Output of a DFT surrogate for materials that may not exist (not calculations).

amorphous SiO<sub>2</sub>/HfO<sub>2</sub> stack with an oxide layer whose cations are 75% lanthanum and 25% rubidium by ML-r²SCAN (remark: a learned potential made the glass; this method failed a lab check; the HfO2 is largely crystalline) -> gate threshold voltage shift -1.021 V
amorphous SiO<sub>2</sub>/HfO<sub>2</sub> stack with an oxide layer whose cations are 50% niobium and 50% vanadium by ML-r²SCAN (remark: a learned potential made the glass; this method failed a lab check; the HfO2 is largely crystalline) -> gate threshold voltage shift -0.267 V
amorphous SiO<sub>2</sub>/HfO<sub>2</sub> stack with an oxide layer whose cations are 75% thorium and 25% gallium by ML-r²SCAN (remark: a learned potential made the glass; this method failed a lab check; the HfO2 is largely crystalline) -> gate threshold voltage shift -0.291 V
amorphous SiO2/HfO2 with an oxide layer of 50% Sm and 50% Yb by ML-r²SCAN (remark: a learned potential made the glass; this method failed a lab check; the HfO2 is largely crystalline) -> gate threshold voltage shift -0.386 V
amorphous SiO<sub>2</sub>/HfO<sub>2</sub> stack with an oxide layer whose cations are 75% niobium and 25% vanadium by ML-r²SCAN (remark: a learned potential made the glass; this method failed a lab check; the HfO2 is largely crystalline) -> gate threshold voltage shift -0.276 V
amorphous SiO2/HfO2 with an oxide layer of Ge, at 10.9×10¹⁴ cations/cm² by ML-r²SCAN (remark: a learned potential made the glass; this method failed a lab check; the HfO2 is largely crystalline) -> gate threshold voltage shift -0.060 V
amorphous SiO2/HfO2 with an oxide layer of 75% Ca and 25% Hg by ML-r²SCAN (remark: a learned potential made the glass; this method failed a lab check; the HfO2 is largely crystalline) -> gate threshold voltage shift -1.011 V
amorphous SiO<sub>2</sub>/HfO<sub>2</sub> gate stack with 10.9×10¹⁴ cations/cm² in its 50% Mg–50% Zr oxide dipole layer by ML-r²SCAN (remark: a learned potential made the glass; this method failed a lab check; the HfO2 is largely crystalline) -> gate threshold voltage shift -0.186 V
amorphous SiO2/HfO2 with an oxide layer of Nd, at 3.6×10¹⁴ cations/cm² by ML-r²SCAN (remark: a learned potential made the glass; this method failed a lab check; the HfO2 is largely crystalline) -> gate threshold voltage shift -0.574 V
amorphous SiO<sub>2</sub>/HfO<sub>2</sub> gate stack with 10.9×10¹⁴ cations/cm² in its 50% Dy–50% In oxide dipole layer by ML-r²SCAN (remark: a learned potential made the glass; this method failed a lab check; the HfO2 is largely crystalline) -> gate threshold voltage shift -0.249 V
amorphous SiO<sub>2</sub>/HfO<sub>2</sub> stack with an oxide layer whose cations are 50% tantalum and 50% zirconium by ML-r²SCAN (remark: a learned potential made the glass; this method failed a lab check; the HfO2 is largely crystalline) -> gate threshold voltage shift -0.116 V
amorphous SiO<sub>2</sub>/HfO<sub>2</sub> stack with an oxide layer whose cations are 50% lithium and 50% yttrium by ML-r²SCAN (remark: a learned potential made the glass; this method failed a lab check; the HfO2 is largely crystalline) -> gate threshold voltage shift -0.668 V
amorphous SiO2/HfO2 with an oxide layer of 75% Na and 25% In by ML-r²SCAN (remark: a learned potential made the glass; this method failed a lab check; the HfO2 is largely crystalline) -> gate threshold voltage shift -1.331 V
amorphous SiO<sub>2</sub>/HfO<sub>2</sub> stack with an oxide layer whose cations are 50% tin and 50% aluminum by ML-r²SCAN (remark: a learned potential made the glass; this method failed a lab check; the HfO2 is largely crystalline) -> gate threshold voltage shift 0.050 V
amorphous SiO<sub>2</sub>/HfO<sub>2</sub> interface with 3.6×10¹⁴ tungsten atoms per cm² added as an oxide layer by ML-r²SCAN (remark: a learned potential made the glass; this method failed a lab check; the HfO2 is largely crystalline) -> gate threshold voltage shift -0.222 V
amorphous SiO<sub>2</sub>/HfO<sub>2</sub> stack with an oxide layer whose cations are 75% cerium and 25% samarium by ML-r²SCAN (remark: a learned potential made the glass; this method failed a lab check; the HfO2 is largely crystalline) -> gate threshold voltage shift -0.476 V
amorphous SiO<sub>2</sub>/HfO<sub>2</sub> stack with an oxide layer whose cations are 75% titanium and 25% lanthanum by ML-r²SCAN (remark: a learned potential made the glass; this method failed a lab check; the HfO2 is largely crystalline) -> gate threshold voltage shift -0.219 V
amorphous SiO<sub>2</sub>/HfO<sub>2</sub> stack with an oxide layer whose cations are 50% carbon and 50% calcium by ML-r²SCAN (remark: a learned potential made the glass; this method failed a lab check; the HfO2 is largely crystalline) -> gate threshold voltage shift -0.766 V
amorphous SiO<sub>2</sub>/HfO<sub>2</sub> stack with an oxide layer whose cations are 50% cerium and 50% ytterbium by ML-r²SCAN (remark: a learned potential made the glass; this method failed a lab check; the HfO2 is largely crystalline) -> gate threshold voltage shift -0.345 V
amorphous SiO2/HfO2 with an oxide layer of 75% Sm and 25% P by ML-r²SCAN (remark: a learned potential made the glass; this method failed a lab check; the HfO2 is largely crystalline) -> gate threshold voltage shift -0.427 V
amorphous SiO<sub>2</sub>/HfO<sub>2</sub> gate stack with 3.6×10¹⁴ cations/cm² in its 50% Ce–50% Li oxide dipole layer by ML-r²SCAN (remark: a learned potential made the glass; this method failed a lab check; the HfO2 is largely crystalline) -> gate threshold voltage shift -0.726 V
amorphous SiO<sub>2</sub>/HfO<sub>2</sub> stack with an oxide layer whose cations are 75% barium and 25% tin by ML-r²SCAN (remark: a learned potential made the glass; this method failed a lab check; the HfO2 is largely crystalline) -> gate threshold voltage shift -1.099 V
amorphous SiO<sub>2</sub>/HfO<sub>2</sub> stack with an oxide layer whose cations are 50% dysprosium and 50% zirconium by ML-r²SCAN (remark: a learned potential made the glass; this method failed a lab check; the HfO2 is largely crystalline) -> gate threshold voltage shift -0.233 V
amorphous SiO<sub>2</sub>/HfO<sub>2</sub> stack with an oxide layer whose cations are 75% yttrium and 25% protactinium by ML-r²SCAN (remark: a learned potential made the glass; this method failed a lab check; the HfO2 is largely crystalline) -> gate threshold voltage shift -0.267 V
amorphous SiO<sub>2</sub>/HfO<sub>2</sub> stack with an oxide layer whose cations are 75% bismuth and 25% tellurium by ML-r²SCAN (remark: a learned potential made the glass; this method failed a lab check; the HfO2 is largely crystalline) -> gate threshold voltage shift -0.699 V
amorphous SiO2/HfO2 with an oxide layer of 50% Al and 50% Mo by ML-r²SCAN (remark: a learned potential made the glass; this method failed a lab check; the HfO2 is largely crystalline) -> gate threshold voltage shift 0.028 V
amorphous SiO<sub>2</sub>/HfO<sub>2</sub> stack with an oxide layer whose cations are 50% dysprosium and 50% molybdenum by ML-r²SCAN (remark: a learned potential made the glass; this method failed a lab check; the HfO2 is largely crystalline) -> gate threshold voltage shift -0.237 V
amorphous SiO<sub>2</sub>/HfO<sub>2</sub> stack with an oxide layer whose cations are 50% magnesium and 50% tungsten by ML-r²SCAN (remark: a learned potential made the glass; this method failed a lab check; the HfO2 is largely crystalline) -> gate threshold voltage shift -0.200 V
amorphous SiO<sub>2</sub>/HfO<sub>2</sub> stack with an oxide layer whose cations are 50% barium and 50% tin by ML-r²SCAN (remark: a learned potential made the glass; this method failed a lab check; the HfO2 is largely crystalline) -> gate threshold voltage shift -0.796 V
amorphous SiO<sub>2</sub>/HfO<sub>2</sub> stack with an oxide layer whose cations are 75% germanium and 25% aluminum by ML-r²SCAN (remark: a learned potential made the glass; this method failed a lab check; the HfO2 is largely crystalline) -> gate threshold voltage shift 0.022 V
amorphous SiO<sub>2</sub>/HfO<sub>2</sub> stack with an oxide layer whose cations are 75% calcium and 25% thallium by ML-r²SCAN (remark: a learned potential made the glass; this method failed a lab check; the HfO2 is largely crystalline) -> gate threshold voltage shift -0.967 V
amorphous SiO<sub>2</sub>/HfO<sub>2</sub> stack with an oxide layer whose cations are 75% thallium and 25% rubidium by ML-r²SCAN (remark: a learned potential made the glass; this method failed a lab check; the HfO2 is largely crystalline) -> gate threshold voltage shift -1.406 V